* Ca5CuGa4 (P4/mmm): ML-DFT-r2SCAN ρ_calc 3.79 g/cm3
* AuZn(111) (Pm-3m)/GaN(11-20) (P6_3mc): ML-r2SCAN+rVV10 with HSE06 band edges (remark: this method failed a lab check) hole injection barrier 2.00 eV
* DySI (Pmmn), 300 K: ML-r2SCAN+rVV10 volumetric specific heat at constant volume 1.17 MJ/(m³ K)
* GdY(PO4)2 (I-4m2): ML-r2SCAN shifted to the HSE06 gap limiting efficiency of a 0.5-micrometre-thick solar cell based on the direct absorption spectrum 0.0 %